Neither calculated nor measured, every value below is a machine-learned model's estimate of what the named method would find. Some random noise has been added.

If you need the relaxed work of separation (cost per unit area of detaching the film, with the impurity on the more favourable face) for CuZn(110) in contact with Ni2Si(210) (Co2Si structure) across an interface containing 12.1 atoms of S per square nanometre (remark: this method has passed no lab check, and failed one on pairs that react), surrogate r2SCAN+rVV10 gives about 1.5 J/m².
At the surrogate r2SCAN+rVV10 level, the relaxed separation work (lower of the values for leaving the impurity on the film or on the substrate) for an overlayer of Ta(110) on bixbyite-type In2O3(110) with H impurities at 9.6e14 cm⁻² at the buried interface (remark: this method failed a lab check: a work of adhesion's change between two substrates) is 2.3 J/m².
According to surrogate r2SCAN, the interfacial work of separation for Cd(0001) on B-ended Ta2B(001) (CuAl2 structure) with 1/2 ML of O between them (remark: not checked against measurements) equals 0.5 J/m².
With exchange and correlation described by surrogate r2SCAN, the relaxed separation work for W(110) bonded to WC-ended W2C(110) (ζ-Fe2N structure) with 0.64 ML of Al in between (remark: not checked against measurements) is 3.2 J/m2.
System: a layer of Cu(111) on a substrate of ZrO2-ended BaZrO3(001) (cubic perovskite structure) with 11.4 atoms/nm² of S sandwiched between them (remark: this method failed a lab check: a work of adhesion's change between two substrates); functional: surrogate r2SCAN+rVV10; relaxed separation work: 0.5 J/m².
If surrogate r2SCAN+rVV10 is used for CrB-type TaB(111) covered first with 11.5 atoms/nm² of N and then with Ru(0001) (remark: this method has passed no lab check, and failed one on pairs that react), the resulting relaxed adhesion energy (work per area to split the interface, minimized over which surface keeps the impurity) is 1.6 J/m2.
The surrogate r2SCAN+rVV10 value of the relaxed separation energy per unit area for Ti(0001) bonded to VSi-ended A15-type V3Si(001) with 8.3 atoms/nm² of O in between (remark: this method has passed no lab check, and failed one on pairs that react) is about 2.9 J/m2.
Surrogate r2SCAN | a layer of Co(0001) on a substrate of Ti-ended Mn5Si3-type Ti5Si3(0001) with 1.3e15 atoms/cm² of Cl sandwiched between them (remark: not checked against measurements) | relaxed work of separation | 1.0 J/m2
For a system consisting of TiAl(101) on rutile-type IrO2(100) with a sheet density of 2.8e14 F atoms per cm² between them (remark: not checked against measurements), the surrogate r2SCAN work of adhesion (energy per area to part the interface into relaxed surfaces, leaving the impurity where the energy is lower) is 4.3 J/m2.
Based on surrogate r2SCAN, the work of separation (relaxed, with the impurity staying on whichever surface gives the lower energy) for Al(111) on B-ended TaB2(0001) (aluminium diboride structure) with H at 6.9 atoms per nm² where the two meet (remark: not checked against measurements) is estimated at 0.73 J/m².
The surrogate r2SCAN+rVV10 data give the relaxed separation work for an overlayer of Nb(110) on LaScO3(010) (orthorhombic perovskite structure) with 6.1 atoms/nm² of F at the buried interface (remark: this method failed a lab check: a work of adhesion's change between two substrates) as about 2.31 J/m².
Surrogate r2SCAN+rVV10 | a layer of Ru(0001) on a substrate of B-ended aluminium diboride-type HfB2(0001) with O at a coverage of 3/4 ML sandwiched between them (remark: this method has passed no lab check, and failed one on pairs that react) | interfacial work of separation | 1.36 J/m2
For Nb(110) deposited over O at 1/4 monolayer coverage on B-ended Ta2B(001) (CuAl2 structure) (remark: not checked against measurements), the relaxed separation work at the surrogate r2SCAN level of theory is 3.7 J/m2.
